Estimates, from a fitted model

Columns: ML-estimated average atomic volume [Å³]; ML-estimated Debye temperature Θ_D [K]; ML-estimated energy of formation [eV/atom]; ML-estimated bulk modulus [GPa]
Al3Rh5Y: 15.16 398 -0.91 174
Cs2GeSe3: 37.7 123 -1.07 13.9
P-3 KFe(MoO4)2: 16.31 290 -1.98 30.3
LiPb12: 29.2 101 -0.05 37.8
Bi2NbNdO9Ti: 13.32 361 -2.61 103
AlCsMgO8P2: 14.89 425 -2.93 48.5
As3Cl11H2N2O: 23.1 157 -0.52 9.4
GeNiS: 14.98 428 -0.46 123